Machine-learning estimates for known or invented materials (not first-principles results).

Crystal  Method  Remark  n-SBH [eV]
monolayer MoS2 on Cu(100)  ML-r²SCAN+rVV10 with HSE06 band edges  this method failed a lab check  0.57
1L germanium selenide contacted by ruthenium(0001)  ML-r²SCAN+rVV10 with HSE06 band edges  this method failed a lab check  0.81
1L indium monoselenide contacted by zinc(0001)  ML-r²SCAN+rVV10 with HSE06 band edges  this method failed a lab check  0.21
monolayer HfSe2 on Mg(10-10)  ML-r²SCAN+rVV10 with HSE06 band edges  this method failed a lab check  0.16
1L tin monoxide contacted by AuIn2(111)  ML-r²SCAN+rVV10 with HSE06 band edges  this method failed a lab check  1.69
1L lead iodide contacted by Nb2CS2  ML-r²SCAN+rVV10 with HSE06 band edges  this method failed a lab check  1.57
1L platinum diselenide contacted by rhenium(10-10)  ML-r²SCAN+rVV10 with HSE06 band edges  this method failed a lab check  1.52
1L palladium diselenide contacted by titanium(10-10)  ML-r²SCAN+rVV10 with HSE06 band edges  this method failed a lab check  1.24
monolayer GeSe on PdTe2  ML-r²SCAN+rVV10 with HSE06 band edges  this method failed a lab check  1.30
monolayer ZrNCl on ZrSiS  ML-r²SCAN+rVV10 with HSE06 band edges  this method failed a lab check  0.34
1L MoSSe (S side down) contacted by titanium(10-11)  ML-r²SCAN+rVV10 with HSE06 band edges  this method failed a lab check  0.98
1L zirconium diselenide contacted by rhodium ditelluride  ML-r²SCAN+rVV10 with HSE06 band edges  this method failed a lab check  0.27